a-(P2O5)0.37(ZnO)0.63
functional: ML-DFT (r2SCAN)
remark: a learned potential made the glass
static relative permittivity: 7.1

amorphous Zr45Hf35Lu12Ti8 oxide
functional: ML-DFT (r2SCAN)
remark: a learned potential made the glass
static relative permittivity: 21

a-(B2O3)0.271(ZnO)0.496(Ta2O5)0.233
functional: ML-DFT (r2SCAN)
remark: a learned potential made the glass
static relative permittivity: 11

amorphous B38Ni36Bi26 oxide
functional: ML-DFT (r2SCAN)
remark: a learned potential made the glass
static relative permittivity: 13

a-Si0.57B0.28Zr0.15O1.009N0.567
functional: ML-DFT (r2SCAN)
remark: a learned potential made the glass
static relative permittivity: 7.0

amorphous Si67W27B6 oxynitride with 65% N
functional: ML-DFT (r2SCAN)
remark: a learned potential made the glass
static relative permittivity: 10

a-(SiO2)0.67(ZnO)0.33
functional: ML-DFT (r2SCAN)
remark: a learned potential made the glass
static relative permittivity: 5.8

a-(Ga2O3)0.292(MgO)0.54(In2O3)0.168
functional: ML-DFT (r2SCAN)
remark: a learned potential made the glass
static relative permittivity: 12

amorphous Al51Hf49 oxynitride with 20% N
functional: ML-DFT (r2SCAN)
remark: a learned potential made the glass
static relative permittivity: 15

amorphous B63Hf24Sr13 oxide
functional: ML-DFT (r2SCAN)
remark: a learned potential made the glass
static relative permittivity: 8

amorphous In91Cu9 oxynitride with 45% N
functional: ML-DFT (r2SCAN)
remark: a learned potential made the glass
static relative permittivity: 19

a-Co52C9N10H29 (at.%, 1.851 g/cm3)
functional: ML-DFT (r2SCAN)
remark: a learned potential made the glass
static relative permittivity: 13